# Approximate values from a learned model for materials that may not exist

We ran ML-r2SCAN+rVV10 on glassy HfLaTaOxNy (Hf:La:Ta = 65:23:12, O:N = 44:56) (remark: a learned potential made the glass) and found that its ρ is 9.0 g/cm3. We ran ML-DFT-HSE06 on Ca8Ge7SbO24 (P-1) and found that its estimated energy gap is 0.1 eV. When a Ni3B contact on InGaAs2(110) is calculated with ML-DFT-r2SCAN, the specific interface energy γ_i is 1.0 J m-2. We ran ML-DFT-r2SCAN on rubidium molybdate (Fd-3m) and found that its B_0 is 37 GPa.